Approximate values from a learned model for known or invented materials (not first-principles results):

Task: estimate the ML-r2SCAN+rVV10 result for the (01-15) surface of TeGeSeS (space group R3m).
Answer: surface energy 0.2 J m-2

Q: What does ML-r2SCAN+rVV10 give for cubic CuAu3(111) on a hexagonal ZnO(10-10) substrate (remark: this method failed a lab check)?
A: The ideal work of separation (W_sep) is 1.4 J m-2.

Task: estimate the ML-r2SCAN meta-GGA result for ScNiGa2 on InGaP2(001).
Answer: interfacial energy γ 0.2 J m-2

Q: What does ML-r2SCAN+rVV10 give for Cmce Ga(111) on R3m NiS(10-11) (remark: this method failed a lab check)?
A: The ideal work of separation (W_sep) is 1.6 J m-2.

Task: estimate the ML-r2SCAN meta-GGA result for the (101) surface of CsK2PdO2 (space group Pnnm).
Answer: IP 1.5 eV

Task: estimate the ML-r2SCAN meta-GGA result for La2TiN3 (space group P-3m1).
Answer: ΔH_f -1.5 eV/atom

Q: What does ML-r2SCAN meta-GGA give for KCsNdTaO5 (space group P4/nmm)?
A: The electron effective mass m* is 0.7 m_0.

Q: What does ML-revTPSS give for Si4Ni18BiSb (space group C2/m)?
A: The ΔH_f is -0.3 eV/atom.

Q: What does ML-r2SCAN+rVV10 give for C10H10N4O4S2 (space group P21/c)?
A: The ΔH_f is -0.2 eV/atom.

Q: What does ML-r2SCAN meta-GGA give for Sn2MgAu4Ga3 (space group P-4m2)?
A: The bare plasma frequency ω_pl is 6.2 eV.

Task: estimate the ML-r2SCAN+rVV10 with HSE06 band edges result for TiO2(110) (P42/mnm)/orthorhombic BaCl2(001).
Answer: valence-band edge of TiO2 above that of BaCl2 -0.1 eV

Q: What does ML-HSE06+SOC give for the junction between CdS0.0625Se0.3125Te0.625 and CdS1−xTex (x = 0.9375) grown on CdTe(001) (remark: this method failed a lab check)?
A: The valence-band edge of CdS0.0625Se0.3125Te0.625 above that of CdS0.0625Te0.9375 is -0.1 eV.

Q: What does ML-r2SCAN meta-GGA give for the (2-1-12) surface of RaRh2O6 (space group P-31m) (from the bulk band edges)?
A: The IP is 5.2 eV.

Task: estimate the ML model of a dielectric-dependent hybrid+SOC result for the junction between β-AlxIn1−xGaO3 (x = 0.75) and β-Al1.5In0.25Ga0.25O3 grown on β-Al0.25Ga1.75O3(−201) (remark: this method failed a lab check).
Answer: valence-band edge of β-Al0.75In0.25GaO3 above that of β-Al1.5In0.25Ga0.25O3 0.2 eV

Task: estimate the ML-r2SCAN meta-GGA result for the (010) surface of Nd2Ge4Te6O23 (space group C2/c).
Answer: surface energy 0.7 J m-2

Task: estimate the ML-r2SCAN meta-GGA result for V2Ru5GaB2 (space group P4/mbm).
Answer: ΔH_f -0.5 eV/atom

Task: estimate the ML-DFT (PBEsol) result for Si6Ir7Pt14 (space group P-3m1).
Answer: bulk resistivity at room temperature 29 μΩ cm

Q: What does ML-DFT (PBEsol) give for the (105) surface of Sr2RhZnN (space group P4/mmm)?
A: The WF is 2.7 eV.

Task: estimate the ML-r2SCAN+rVV10 result for MnInH8C8Br2O3 (space group R3).
Answer: effective hole mass 17 m_0

Q: What does ML-r2SCAN meta-GGA give for amorphous Ta87La13 oxide (remark: a learned potential made the glass)?
A: The ε_s is 19.

Task: estimate the ML-r2SCAN with HSE06 band edges result for the Be–diamond(100) interface (remark: this method failed a lab check).
Answer: n-type Schottky barrier height 4.5 eV

Q: What does ML-r2SCAN+rVV10 with HSE06 band edges give for a PdTe2 contact to 1L-InSe (remark: this method failed a lab check)?
A: The n-type Schottky barrier height is 0.7 eV.

Q: What does ML-r2SCAN meta-GGA give for LaZnGe (space group P63/mmc)?
A: The ΔH_f is -0.8 eV/atom.

Task: estimate the ML-r2SCAN+rVV10 and PBEsol+U result for K2Mn3Br2Cl7 (space group P212121).
Answer: ion-clamped dielectric constant 3.8